Surrogate-model predictions

{"compound": "TbHg(100) [Pm-3m]/Co(100) [Fm-3m] interface", "method": "estimated r2SCAN+rVV10", "W_sep [J m-2]": 3.46}